Read every value below as a machine-learned estimate of what the stated method would give, not as a calculation or measurement. Some random noise has been added.

For a system consisting of the P–Cr complex (P$_\text{Ge}$–Cr$_\text{i}$) in zinc-blende SiGe (F$\bar{4}$3m, ordered arrangement of the alloy atoms), the ML-DFT-HSE06 pairing energy for neutral pair from neutral constituents (positive = bound) is 0.4 eV.
According to ML-DFT-HSE06, the complex binding energy (neutral pair from neutral constituents, isolated defects minus complex) for the Mn_i–Ti_B pair in hexagonal boron nitride equals 1.59 eV.
Applied to interstitial Au next to interstitial N in zinc-blende SiGe (F-43m, an ordered alloy), ML-DFT-HSE06 gives the Eb (neutral pair from neutral constituents, > 0 is attractive) as 1.80 eV.
The short answer is that the ML-DFT-HSE06 binding energy (positive if they attract) (between neutral defects) for a Pd interstitial defect neighboring a S interstitial defect (Pdᵢ–Sᵢ) in cubic diamond (carbon) is about 3.8 eV.
With ML-DFT-HSE06, the pair dissociation energy (energy needed to split the neutral pair into isolated neutral defects) for a defect pair in single-layer MoTe2 with a vacancy on the Te sublattice next to substitutional Ag on the Te site is about 0.2 eV.
We consider the S interstitial at the boundary between Si(111) and a film of Ca (fcc) (remark: an idealized interface), for which the ML-DFT-r2SCAN segregation energy (energy change on moving the dopant from inside the semiconductor to its most stable interface site) is about -4.9 eV.
ML-DFT-HSE06 predicts the binding energy (positive if they attract) (between neutral defects) for the complex formed by a Sn dopant on a Ga site and Sc at an interstitial site (Sn_Ga–Sc_i) in CuAu-I ordered In0.5Ga0.5As (alloy in an ordered configuration) to be about 0.16 eV.
In the case of TiN(001) on ReB2(11-20) with Mg at an areal density of 9.8 nm^-2 where the two meet (remark: not checked against measurements), the film-substrate work of separation (including relaxation, with the impurity remaining on the surface where it is more stable) from ML-DFT-r2SCAN is about 1.14 J m⁻².
If ML-r²SCAN+rVV10 is used for Au(111) on MoN-terminated MoN(11-20) with 1.2e15 Cl atoms per square centimetre between them (remark: this method has passed no lab check, and failed one on pairs that react), the resulting relaxed separation work (lower of the values for leaving the impurity on the film or on the substrate) is 1.27 J m⁻².
